Machine-learning estimates (not first-principles results).

NbVCr5P4 (Pnma), neutral Nb vacancy, Nb-rich by ML-r2SCAN -> formation energy 2.3 eV
Ag4 O5 Te1 (I4/m, no. 87), neutral vacant Te site, Te-rich limit by ML-r2SCAN -> formation energy 6.8 eV
Ag2InScSe4 (I-4), neutral Se vacancy, Se-rich by ML-r2SCAN -> formation energy 2.5 eV
Al3 C1 Co3 (Fd-3m, no. 227), neutral vacant Co site, Co-rich limit by ML-r2SCAN -> formation energy 1.1 eV
Li3Al2Te8Mo4P4 (P-1), neutral Li vacancy, Li-rich by ML-r2SCAN -> formation energy 2.2 eV
Mn4 O9 Ta2 (Cc, no. 9), neutral vacant O site, O-rich limit by ML-r2SCAN+U -> formation energy 5.8 eV
Ba3 Ga2 O8 Zr1 (Pnma, no. 62), neutral vacant O site, O-rich limit by ML-r2SCAN -> formation energy 4.6 eV
As2 Cs1 O1 Ti2 (Ibam, no. 72), neutral vacant As site, As-rich limit by ML-r2SCAN -> formation energy 3.3 eV
LiAgAl2S4 (Pc), neutral S vacancy, S-rich by ML-r2SCAN -> formation energy 3.3 eV
Ca2LaRu (Cmcm), neutral Ca vacancy, Ca-rich by ML-r2SCAN -> formation energy 1.5 eV
Na1 O8 Ta3 (P2_1/c, no. 14), neutral vacant Na site, Na-rich limit by ML-r2SCAN -> formation energy 5.7 eV
O6 Sn2 Zr1 (Pnnm, no. 58), neutral vacant O site, O-rich limit by ML-PBEsol -> formation energy 4.4 eV
Ba7 Ni12 Si12 (R-3m, no. 166), neutral vacant Ba site, Ba-rich limit by ML-r2SCAN -> formation energy 2.2 eV
Cu3 Mg1 O12 Ti4 (Im-3, no. 204), neutral vacant O site, O-rich limit by ML-r2SCAN -> formation energy 3.4 eV
ZrAgHg (Pnma), neutral Ag vacancy, Ag-rich by ML-r2SCAN -> formation energy 0.9 eV
Ti4Nb4Ru (Fmmm), neutral Nb vacancy, Nb-rich by ML-r2SCAN -> formation energy 2.5 eV
Cs4 Na1 Np3 O12 (I4/mmm, no. 139), neutral vacant Na site, Na-rich limit by ML-r2SCAN+U -> formation energy 4.3 eV
ordered BiTe0.5Se2.5 (Cmcm, no. 63), neutral vacant Se site, Se-rich limit by ML-r2SCAN+rVV10 -> formation energy 0.5 eV
Al2 Ca3 Sn2 (Immm, no. 71), neutral vacant Sn site, Sn-rich limit by ML-r2SCAN -> formation energy 2.6 eV
Al3 Cu3 S2 Te4 (C2, no. 5), neutral vacant S site, S-rich limit by ML-r2SCAN+rVV10 -> formation energy 3.5 eV
Ac4 Cu2 Sb1 Sc1 Te10 (Pnma, no. 62), neutral vacant Te site, Te-rich limit by ML-r2SCAN -> formation energy 1.9 eV
Ag3 Au2 Pd2 Zn1 (I4/mmm, no. 139), neutral vacant Pd site, Pd-rich limit by ML-r2SCAN -> formation energy 1.1 eV
As1 C3 Sb5 (C2/m, no. 12), neutral vacant C site, C-rich limit by ML-r2SCAN -> formation energy 2.2 eV
Al1 Fe6 Ta5 (Immm, no. 71), neutral vacant Ta site, Ta-rich limit by ML-r2SCAN -> formation energy 2.3 eV